Formula & Space group & System & Theory & Remark & Defect formation energy of the +2 charge state for E$_F$ at the valence band edge [eV] \\
\hline
MgCdSe2 & P3m1 & Cr on Mg's site, in the growth that favours it most & ML-r²SCAN+rVV10 with HSE06 band edges & further charges may be stable & 0.0 \\